Machine-learning estimates, not calculations

Calculations on a Mn_Al substitution beside Hf in place of one Al atom in α-Al2O3 (R-3c) with ML-HSE06 (remark: shallow levels aren't counted) yield a ε(+2/+1) referenced to the valence band edge of 1.66 eV.

Calculations on one C atom in place of a host As atom next to substitutional Cd on the Ga site in zinc-blende GaAs with estimated HSE06 yield a binding energy evaluated at mid-gap of -0.25 eV.

With ML-estimated HSE06, we obtain for the Cu_Si-Sn_C complex in 4H-SiC (remark: shallow levels aren't counted) a -1/-2 ionization level above the VBM of 2.36 eV.

With ML-HSE06, we obtain for the Al_Hf-Mo_Hf pair in polar orthorhombic HfO2 (Pca21) (remark: shallow levels aren't counted) a distance of the -6/-7 level below the conduction band of 0.07 eV.

With ML-HSE06, we obtain for a complex of interstitial hydrogen and a nitrogen interstitial in α-quartz SiO2 (remark: shallow levels aren't counted) a thermodynamic 0/-2 level above the valence band of 7.14 eV.

Calculations on chlorine substituting for oxygen paired with interstitial sodium in bixbyite Y2O3 with surrogate HSE06 (remark: shallow levels aren't counted) yield a +1/0 ionization level above the VBM of 4.88 eV.

With ML-predicted r2SCAN, we obtain for interstitially diffusing Cu [+3] in TiO2 (anatase) a hopping barrier for long-range diffusion of 1.12 eV.

With estimated HSE06, we obtain for the P_In-Sc_In complex in zinc-blende InP a binding energy of the pair in charge state 0 of 0.15 eV.